Estimates from a network trained on simulations for real and hypothetical materials (not calculations).

| crystal | symmetry | method | result |
|---|---|---|---|
| Sc<sub>6</sub>V<sub>2</sub>In<sub>8</sub>Si<sub>2</sub>B<sub>5</sub> | #12 | ML-r2SCAN | spectral extent of optical hyperbolicity 0.000 eV |
| ZrSn<sub>2</sub>Se<sub>6</sub> | #156 | ML-r2SCAN | energy separation to the next conduction band 1.06 eV |